Values estimated by a neural network for real and hypothetical materials (not simulated directly):

With ML-r2SCAN, we obtain for Pa2ZnO6 (P-31m) (remark: without LO-TO splitting) a top optical phonon of 675 cm-1.
Calculations on melt-quenched amorphous 52.1SiO2-41.5ZrO2-6.4Ta2O5 (mol%) with ML-r²SCAN+rVV10 (remark: a learned potential made the glass) yield a density of 4.08 g/cm³.
Calculations on melt-quenched amorphous Ag21Te69Se10 with ML-r²SCAN+rVV10 (remark: a learned potential made the glass) yield a density of 6.48 g/cm³.
With ML-r²SCAN+rVV10, we obtain for Sc7CI12 (R3) a bulk modulus of 25.9 GPa.
With ML-r2SCAN, we obtain for a neutral H vacancy defect (Vac_{H}) in H10O8Se (P-421c) (hydrogen chemical potential at its upper limit) a defect formation energy of 2.55 eV.
Calculations on MgSiXe4F14 (I4) with ML-r²SCAN+rVV10 yield a hole mass of 9.5 m_e.
With ML-r2SCAN, we obtain for Ti8In6MoPt3 (Pm) a shear modulus of 52 GPa.
Calculations on cubic CuI (110) grown on cubic PbS (100) with ML-r²SCAN+rVV10 with HSE06 band edges yield a valence offset (film less substrate) of -0.09 eV.
With ML-r2SCAN, we obtain for Y4GeSeS2 (P2/m) a plasma frequency of 4.15 eV.
With an ML model of a dielectric-dependent hybrid + SOC, we obtain for the interface of β-Al0.25In0.5Ga1.25O3 with β-Ga2O3 on β-In0.25Ga1.75O3(010) (remark: this method failed a lab check) a hole barrier from the first layer into the second of 0.10 eV.
With ML-r2SCAN, we obtain for InRbSb3P (Pnma) a shear modulus of 14.3 GPa.
With ML-r2SCAN, we obtain for HfMnCo (Imma) an energy of formation of -0.27 eV/atom.
With ML-r2SCAN, we obtain for TiCaSrGeS6 (11-20) (R3) a surface energy of 0.41 J/m2.
Calculations on a (0001) slab of potassium hexafluoroplumbate (K2PbF6) (P-3m1) (from the bulk band edges) with ML-HSE06 yield an ionization energy of 9.94 eV.
With ML-HSE06, we obtain for lithium gallium nitride (Li3GaN2) (P42/mnm) an electronic permittivity of 4.64.
With ML-r²SCAN+rVV10, we obtain for C6H4N2S4 (1 1 0) (Pna21) a surface energy of 0.15 J/m2.